According to ML-r2SCAN, Ca₂Sb₂O₅ (P2₁/m) has a hole mass of 1.28 m_e.
At the ML-r2SCAN+U level, VInCaF₆ (P312) shows a hole mass of 3.4 m_e.
According to ML-r2SCAN+rVV10, CsAg2AsSe4 (I222) has a hole mass of 0.55 m_e.
According to ML-r2SCAN+rVV10, AlHgSiSb₃ (C222₁) has a hole mass of 0.282 m_e.
According to ML-r2SCAN+rVV10, Cs5ZrTeClO7 (P31m) has a hole mass of 9.0 m_e.
At the ML-r2SCAN+rVV10 level, C₁₁H₁₂Cl₂N₂OS (P1̄) shows a hole mass of 9.8 m_e.
According to ML-r2SCAN+rVV10, ZrCs₇H₇S₄₄ (P1̄) has a hole mass of 10.4 m_e.
At the ML-r2SCAN+rVV10 level, AuRb₆I₄Br (P1̄) shows a hole mass of 7.2 m_e.
At the ML-r2SCAN+U level, YFe₃Bi₄O₁₂ (R32) shows a hole mass of 2.75 m_e.
According to ML-r2SCAN, CrAlBiO₆ (P4₂nm) has a hole mass of 3.20 m_e.
According to ML-r2SCAN+U, TlRu2NiO6 (R3) has a hole mass of 2.24 m_e.
According to ML-r2SCAN, Mn2Be3Si2P12 (P-1) has a hole mass of 1.22 m_e.
At the ML model of a calculation of effective masses (r2SCAN on HSE06's structure, without spin-orbit coupling) level, Al9Ga2Sb8C2N (Pm) shows a mean hole mass of 0.33 mₑ.
According to ML-r2SCAN+rVV10, ordered Mg₀.₇₅Cd₀.₂₅Br₂ (R3̄m) has a hole mass of 1.92 m_e.
According to ML-r2SCAN+rVV10, C₁₂H₂₆At₂N₆O₁₂Pd (P1̄) has a hole mass of 12.2 m_e.
According to ML-r2SCAN+U, Ni₃Mo₂O₁₁S (P1̄) has a hole mass of 8.5 m_e.
According to ML-r2SCAN+rVV10, CsBCl₄ (Pmn2₁) has a hole mass of 7.5 m_e.
At the ML-r2SCAN level, V₂CaTeO₈ (C2/m) shows a hole mass of 2.66 m_e.
At the ML-r2SCAN+U level, CoSrAsHO₅ (Pm) shows a hole mass of 7.7 m_e.
At the ML-r2SCAN+U level, CrTi₂BiO₆ (Cmcm) shows a hole mass of 4.0 m_e.
According to ML-r2SCAN, Cr₂As₂SeS₃O₁₆ (R3̄) has a hole mass of 13.4 m_e.
According to ML-r2SCAN+rVV10, BiKBaTe₃ (P2₁/m) has a hole mass of 1.42 m_e.
At the ML-r2SCAN level, GeTa₂O₆ (R3) shows a hole mass of 3.7 m_e.
At the ML-r2SCAN+rVV10 level, Bi₄K₅SbS₁₀ (R3̄m) shows a hole mass of 1.40 m_e.
At the ML-r2SCAN+rVV10 level, HfAg₃Y₃Te₈ (R3̄m) shows a hole mass of 0.315 m_e.
At the ML-r2SCAN+U level, Al₄FeO₇ (Cmcm) shows a hole mass of 23.3 m_e.
At the ML-r2SCAN level, BaAgP (F-43m) shows a hole mass of 0.33 m_e.
According to ML-r2SCAN+rVV10, GaScSrCl₆ (P3̄1c) has a hole mass of 1.69 m_e.
According to ML-r2SCAN, Bi15GaZr16O56 (R-3m) has a hole mass of 3.03 m_e.
According to ML-r2SCAN+U, Ac2YFeO6 (P3) has a hole mass of 4.7 m_e.
According to ML-r2SCAN+rVV10, ordered MgSe₀.₇₅S₀.₂₅ (Pmn2₁) has a hole mass of 1.71 m_e.
At the ML-r2SCAN+rVV10 level, CdTl₃Cs₅I₄Br₆ (P2₁) shows a hole mass of 2.26 m_e.